The following values are all machine-learning estimates of the named functional's results, rather than calculations or measurements. Some random noise has been added.

The entry for the nearest-neighbour pair of a single Li interstitial and Ti at an interstitial site in germanium (remark: all defects neutral) records the estimated HSE06 defect-pair binding energy as about 0.8 eV.
System: a single Fe atom replacing Si paired with Mn on the Ge sublattice at nearest-neighbour distance in SiGe, ordered as zinc blende (the real alloy is random); functional: estimated HSE06; neutral-state binding energy: about 1.78 eV.
When Li on the Ge sublattice and substitutional Te on the Ge site side by side in Ge (Fd-3m) (remark: all defects neutral) is treated with estimated HSE06, the defect-pair binding energy is 2.5 eV.
Going by estimated HSE06, the defect binding energy (pair and separate parts all uncharged, positive means bound) for one W atom in place of a host Si atom with substitutional Bi on the Ge site as its nearest neighbour in SiGe should be 1.1 eV.
Note that the estimated HSE06 association energy (energy released on pairing, with all species neutral) for a complex of a single W interstitial and one H atom in place of a host Si atom at nearest-neighbour separation in SiGe is 2.28 eV.
As for interstitial Mn bound to the vacancy-centred Mg2V cluster in Ge, the trapping energy (energy released when the neutral cluster binds one more neutral interstitial) with estimated HSE06 comes out at 1.97 eV.
Applied to Ge (Fd-3m) containing the Cd_Ge substitutional defect and Co at an interstitial site as nearest neighbours, estimated HSE06 gives the pair binding strength (energy by which the neutral pair lies below its separate neutral constituents) as 1.3 eV.
Our estimated HSE06 estimate of the interstitial trapping energy (energy before capture minus energy after, neutral charge states throughout) for the complex formed when an extra Co atom between lattice sites joins a vacancy decorated with four Be on adjacent substitutional sites in silicon is 1.3 eV.
Here the defect-defect binding energy for substitutional Zn on the Ge site and the Si-on-Ge substitution side by side in germanium (remark: all defects neutral) is given by estimated HSE06 as about 0.08 eV.
The pair dissociation energy (energy needed to split the neutral pair into isolated neutral defects) obtained with estimated HSE06 for substitutional Mo and a single Cu interstitial in adjacent positions in the Si lattice is about 1.5 eV.
